WRuO6 (P4/m) by ML-r2SCAN+rVV10 => bulk modulus 58 GPa